Q: What does ML-r²SCAN give for amorphous Si41Zr20N19C20 at 2.525 g/cm³ (remark: a learned potential made the glass)?
A: The static relative permittivity ε_r is 16.

Q: What does ML-r²SCAN give for glassy Ti0.77Zr0.2Al0.03Ox (remark: a learned potential made the glass)?
A: The static relative permittivity ε_r is 29.

Q: What does ML-r²SCAN give for amorphous Nb51Al40Ga9 oxide (remark: a learned potential made the glass)?
A: The static relative permittivity ε_r is 15.

Q: What does ML-r²SCAN give for glassy S0.32P0.3Si0.27Te0.11 (remark: a learned potential made the glass)?
A: The static relative permittivity ε_r is 8.

Task: estimate the ML-r²SCAN result for glassy Te0.49Ti0.38Pb0.13O1.87 (remark: a learned potential made the glass).
Answer: static relative permittivity ε_r 25

Task: estimate the ML-r²SCAN result for glassy Te0.43Ge0.38Si0.19 (remark: a learned potential made the glass).
Answer: static relative permittivity ε_r 21

Task: estimate the ML-r²SCAN result for glassy Si0.45Se0.41Ge0.14 (remark: a learned potential made the glass).
Answer: static relative permittivity ε_r 11

Task: estimate the ML-r²SCAN result for glassy S0.36Nb0.34K0.3 (remark: a learned potential made the glass).
Answer: static relative permittivity ε_r 14

Task: estimate the ML-r²SCAN result for glassy boron indium oxynitride (B0.73In0.27O0.614N0.59) (remark: a learned potential made the glass).
Answer: static relative permittivity ε_r 9

Q: What does ML-r²SCAN give for glassy Sc0.51In0.27Zn0.22O1.39 (remark: a learned potential made the glass)?
A: The static relative permittivity ε_r is 18.

Q: What does ML-r²SCAN give for glassy Al0.5Zn0.27In0.23O1.36 (remark: a learned potential made the glass)?
A: The static relative permittivity ε_r is 11.

Task: estimate the ML-r²SCAN result for glassy zirconium hafnium silicon oxynitride (Zr0.64Hf0.19Si0.17O1.217N0.522) (remark: a learned potential made the glass).
Answer: static relative permittivity ε_r 22

Q: What does ML-r²SCAN give for glassy Se0.54Si0.28Ge0.18 (remark: a learned potential made the glass)?
A: The static relative permittivity ε_r is 10.

Task: estimate the ML-r²SCAN result for glassy Al0.66Ta0.22Si0.12O1.78 (remark: a learned potential made the glass).
Answer: static relative permittivity ε_r 10

Task: estimate the ML-r²SCAN result for glassy Ti0.52Ca0.32P0.16O1.76 (remark: a learned potential made the glass).
Answer: static relative permittivity ε_r 17

Q: What does ML-r²SCAN give for glassy Al0.68Hf0.21Y0.11O1.6 (remark: a learned potential made the glass)?
A: The static relative permittivity ε_r is 12.